Properties predicted by machine learning (not first-principles results)

formula & theory & remark & E$_{form}$ [eV atom⁻¹] \\
\hline
melt-quenched amorphous GeSbTeSe (atomic ratio Ge:Sb:Te:Se = 39:8:15:38) & ML-r2SCAN+D3 & a learned potential made the glass & -0.07 \\
melt-quenched amorphous AsSbTeSe (atomic ratio As:Sb:Te:Se = 32:4:22:42) & ML-r2SCAN+D3 & a learned potential made the glass & 0.01 \\
amorphous Se97La3 oxide & ML-r2SCAN meta-GGA & a learned potential made the glass & -1.47 \\
melt-quenched amorphous Si$_{24.3}$Al$_{9.8}$Ti$_{2.2}$O$_{56.1}$N$_{7.7}$ & ML-r2SCAN meta-GGA & a learned potential made the glass & -2.71 \\
amorphous Si63Al24Ta13 oxide & ML-r2SCAN meta-GGA & a learned potential made the glass & -2.94 \\
amorphous Zn52Sb48 oxide & ML-r2SCAN meta-GGA & a learned potential made the glass & -1.84 \\
melt-quenched amorphous Si$_{17.6}$La$_{13.5}$Al$_{6.4}$O$_{57.5}$N$_{5}$ & ML-r2SCAN meta-GGA & a learned potential made the glass & -3.12 \\
melt-quenched amorphous Si$_{22.1}$In$_{13.5}$O$_{64.4}$ & ML-r2SCAN meta-GGA & a learned potential made the glass & -2.60 \\
melt-quenched amorphous Si$_{22.8}$Sr$_{6.8}$Ti$_{6}$O$_{64.4}$ & ML-r2SCAN meta-GGA & a learned potential made the glass & -3.05 \\
amorphous Ge23Sb3Te74 & ML-r2SCAN+D3 & a learned potential made the glass & 0.08 \\
amorphous Si75Al15Ti10 oxynitride with 37% N & ML-r2SCAN meta-GGA & a learned potential made the glass & -2.18 \\
amorphous Se68Y32 oxide & ML-r2SCAN meta-GGA & a learned potential made the glass & -2.11 \\
melt-quenched amorphous SiAsTeSe (atomic ratio Si:As:Te:Se = 12:32:26:30) & ML-r2SCAN+D3 & a learned potential made the glass & -0.05 \\
amorphous Si12Ge5Se68S15 & ML-r2SCAN+D3 & a learned potential made the glass & -0.15 \\
melt-quenched amorphous GaGeSiTeS (atomic ratio Ga:Ge:Si:Te:S = 4:33:16:35:12) & ML-r2SCAN+D3 & a learned potential made the glass & -0.02 \\
melt-quenched amorphous AlGeTe (atomic ratio Al:Ge:Te = 6:25:69) & ML-r2SCAN+D3 & a learned potential made the glass & 0.01 \\
melt-quenched amorphous Al$_{24}$Si$_{9.2}$Sc$_{5}$O$_{61.8}$ & ML-r2SCAN meta-GGA & a learned potential made the glass & -3.14 \\
melt-quenched amorphous Mg$_{38.7}$Al$_{9.1}$O$_{52.3}$ & ML-r2SCAN meta-GGA & a learned potential made the glass & -2.82 \\
melt-quenched amorphous Si$_{14.1}$Al$_{13.4}$La$_{9.7}$O$_{62.8}$ & ML-r2SCAN meta-GGA & a learned potential made the glass & -3.23 \\
melt-quenched amorphous GeTeSe (atomic ratio Ge:Te:Se = 24:68:8) & ML-r2SCAN+D3 & a learned potential made the glass & 0.05 \\
melt-quenched amorphous Si$_{27.4}$La$_{8.7}$O$_{56.3}$N$_{7.7}$ & ML-r2SCAN meta-GGA & a learned potential made the glass & -2.86 \\
melt-quenched amorphous GeAsSe (atomic ratio Ge:As:Se = 6:59:35) & ML-r2SCAN+D3 & a learned potential made the glass & 0.03 \\
melt-quenched amorphous SiAsSeS (atomic ratio Si:As:Se:S = 8:53:19:20) & ML-r2SCAN+D3 & a learned potential made the glass & -0.08 \\
melt-quenched amorphous Ta$_{17.3}$Si$_{11.1}$La$_{2.5}$O$_{69.1}$ & ML-r2SCAN meta-GGA & a learned potential made the glass & -3.01 \\
melt-quenched amorphous Sc$_{20.9}$Si$_{11.6}$Ta$_{4.8}$O$_{55.2}$N$_{7.5}$ & ML-r2SCAN meta-GGA & a learned potential made the glass & -3.06 \\
melt-quenched amorphous GeSiAsS (atomic ratio Ge:Si:As:S = 10:13:22:55) & ML-r2SCAN+D3 & a learned potential made the glass & -0.31 \\
melt-quenched amorphous Si$_{29.38}$Al$_{5.31}$Ti$_{0.71}$O$_{57.49}$N$_{7.11}$ & ML-r2SCAN meta-GGA & a learned potential made the glass & -2.69 \\
melt-quenched amorphous Si$_{14.4}$Ta$_{12.8}$Ti$_{4.1}$O$_{68.8}$ & ML-r2SCAN meta-GGA & a learned potential made the glass & -2.93 \\
melt-quenched amorphous Si$_{27.7}$Ti$_{5.6}$Al$_{4.1}$O$_{41.9}$N$_{20.6}$ & ML-r2SCAN meta-GGA & a learned potential made the glass & -2.26 \\
amorphous Ge31As17Sb7S25Te20 & ML-r2SCAN+D3 & a learned potential made the glass & -0.03 \\
amorphous Sb21As12Se67 & ML-r2SCAN+D3 & a learned potential made the glass & -0.07 \\
amorphous Si34Se66 & ML-r2SCAN+D3 & a learned potential made the glass & -0.39 \\